Estimates, from a fitted model

Columns: ML-estimated bandgap [electronvolts]; ML-estimated highest optical phonon frequency [cm⁻¹]; ML-estimated thermal conductivity k [W/(m K)]
Cu$_2$NaB$_3$O$_7$ | 2.56 1437 4.3
Pb$_6$Bi$_2$NdIO$_{10}$ | 2.25 582 0.8
TeBr2O7 | 3.56 881 2.3
Sr$_5$Cr$_3$Cl$_{19}$ | 2.72 336 0.9
Mn$_{0.98}$Eu$_{0.02}$Sb$_2$O$_4$ | 2.53 698 2.5
Mg0.7Ni0.3O [Fm-3m] | 4.40 516 17
Al$_2$Se$_{0.96}$S$_{0.04}$O$_5$ [Pnnm, no. 58] | 5.84 1035 3.5
P2S | 2.21 560 8